# Properties predicted by machine learning (not calculations)

crystal  symmetry  case  functional  remark  result
PtSe₂(0001) grown on NdTe(100)  -  -  ML-r²SCAN+rVV10  -  contact potential 1.94 eV
RbLiCuInSnSe₅  P222₁  substitutional nickel on the copper site (NiCu)  ML-r²SCAN, against HSE06's band edges  -  defect's deepest level, from the nearer band edge 0.57 eV
YFe₄Pt₂  P31m  -  ML-r2SCAN  -  permittivity at 633 nm (ε2) 21.4
Y₃GaP₈O₂₃  Pn-3m  native gallium interstitial (Gaᵢ), growth conditions giving the lowest defect formation energy  ML-r²SCAN with HSE06 band edges  further charges may be stable  formation energy with Fermi level at valence band top (charge +2) -2.49 eV
Co₃Pt₅  Cmmm  -  ML-r2SCAN  -  elastic constant (C11) 332 GPa
BaPd(010)/rhombohedral InSe(0001) interface  -  -  ML-r²SCAN+rVV10 with HSE06 band edges  this method failed a lab check  hole barrier 1.16 eV
Ca₂Ru₂O₇  Cm  -  ML-r2SCAN  -  density 4.91 g/cm³
Ba₂NiTeO₆  Fm-3m  -  ML-r²SCAN+U  -  elastic constant (C44) 91.8 GPa
Mg11Fe24SnO36  Cmmm  -  ML-r²SCAN+U  -  Young's modulus 204 GPa
ScRuP  P6₃/mmc  -  ML-r2SCAN  -  width of hyperbolic range 0.001 eV
CsFrTl₂Br₈  I-4  -  ML-r²SCAN+rVV10 shifted to the HSE06 gap  -  birefringence at long wavelengths 0.0187
Ba₂ZrSe₄  I4/mmm  -  ML-r²SCAN+rVV10 and r²SCAN  -  hole polaron mass 1.39 m_e
Sc₆InGa₂N₃  P31m  -  ML-r2SCAN  -  permittivity at 633 nm (ε1) 0.1
Ce3CuSnS7  P63  (10-10) surface, from the bulk band edges  ML-r²SCAN+rVV10  -  electron affinity 4.17 eV
CsH₃PO₃F  P2₁/c  -  ML-r2SCAN  -  vibrational free energy (600 K) 19 meV/atom
DyBi₃S₆  Pnma  native sulfur interstitial (Sᵢ), growth conditions giving the lowest defect formation energy  ML-r²SCAN+rVV10 with HSE06 band edges  further charges may be stable  formation energy with Fermi level at valence band top (charge 0) 1.28 eV
FeNi(001) grown on Ti₃Ge(110)  -  -  ML-r²SCAN+rVV10  -  contact potential 0.99 eV
CaMn₂GeC  Cmcm  -  ML-r2SCAN  -  interband ε2 (3 eV) 11.9
Zr₆CuGa  Pm-3  -  ML-r2SCAN  -  hydrostatic bulk modulus 104 GPa
La₈Ir₅Ag  I-4  -  ML-r2SCAN  probably metallic, and in good metals electrons carry most of the heat  minimum lattice thermal conductivity 0.352 W/(m K)
In₄Pd₅  P-3m1  -  ML-r²SCAN+rVV10  -  Debye temperature 218 K
LuScIn₂Te₃Se₃  P-1  -  ML-r²SCAN+rVV10 shifted to the HSE06 gap  -  direct absorption at 589 nm 1.5 per μm
rubidium hexabromoplatinate  Fm-3m  (331) face  ML-r²SCAN+rVV10  -  predicted gap at face 1.10 eV
Sr₃Ti₂ReO₆(BO₃)₂  Ima2  -  ML-r2SCAN  -  volume 12.1 Å³ per atom
SrVO(PO₄)  C2/c  -  ML-r²SCAN+U and HSE06  -  reflectance below the gap 0.102
Ba3Ca9Si12Ni8  Pnnm  -  ML-r2SCAN  -  width of hyperbolic range 0.034 eV
Ni(001) on Mg2SiO4(100) (olivine structure)  -  -  ML-r²SCAN+rVV10  this method failed a lab check  work of adhesion (at most twice the metal's surface energy) 1.25 J/m²
Lu₂Mg₃O₉  P2₁  -  ML-r2SCAN  -  predicted least direct gap slope with log volume -1.53 eV
RbAg₂AsO₄  I222  -  ML-r²SCAN+rVV10  -  distance to the next valence band 1.147 eV
PrNiSbO₆  P312  -  ML-r2SCAN  -  widest phonon gap 72 cm-1
Ti₂Cr₆Ir₁₁W₂  P6/mmm  -  ML-r2SCAN  -  volume 14.0 Å³ per atom
In2Mo3O12  R-3c  neutral In vacancy, In-rich  ML-r2SCAN  -  unrelaxed formation energy 12.0 eV